the lithium thallium technetium chloride LiTlTcCl6 (#163) was studied in ML-r²SCAN+rVV10, where its hole effective mass mp* equals 2.0 m_e.
Within ML-r²SCAN+U+rVV10, Ba2ZnCl3F (#71) is found to have a hole effective mass mp* of 0.9 m_e.
Within ML-r2SCAN, Ba2(IO3)(OH) (#31) is found to have a hole effective mass mp* of 3.1 m_e.
N12H9BrO (#9) was studied in ML-r²SCAN+rVV10, where its hole effective mass mp* equals 15 m_e.
Within ML-r²SCAN+rVV10, Cs5Ta4ReOF28 (#1) is found to have a hole effective mass mp* of 48 m_e.
CdLaAsTe (#160) was studied in ML-HSE06 with spin-orbit coupling where it matters, averaged at 300 K, over all directions, where its average hole effective mass (HSE06) equals 0.5 m_e.
Na6CeY2Sb3S12 (P-1) was studied in ML-r2SCAN, where its hole effective mass mp* equals 28 m_e.
Na3NdAs2S8 (#14) was studied in ML-r²SCAN+rVV10, where its hole effective mass mp* equals 1.5 m_e.
Within ML-r²SCAN+U+rVV10, Ba3NaAlV4F18 (P-3) is found to have a hole effective mass mp* of 39 m_e.
Within ML-r²SCAN+U, the cadmium manganese uranium oxide Cd2MnUO6 (#2) is found to have a hole effective mass mp* of 2.8 m_e.
Within ML-r²SCAN+U, Ca3BeFe3ReO12 (Im-3m) is found to have a hole effective mass mp* of 1.6 m_e.
Within ML-r²SCAN+rVV10, C6H14CuSe2O5 (#15) is found to have a hole effective mass mp* of 14 m_e.
the barium cobalt americium oxide Ba3CoAm2O9 (#164) was studied in ML-r²SCAN+U, where its hole effective mass mp* equals 4 m_e.
BeZnSnGeP4 (#2) was studied in ML-HSE06 with spin-orbit coupling where it matters, averaged at 300 K, over all directions, where its average hole effective mass (HSE06) equals 0.4 m_e.
Within ML-r²SCAN+U, Ba4CuNi3F17 (I4/mmm) is found to have a hole effective mass mp* of 6 m_e.
Na2Ac2Be3H2Se4O12 (#2) was studied in ML-r2SCAN, where its hole effective mass mp* equals 4 m_e.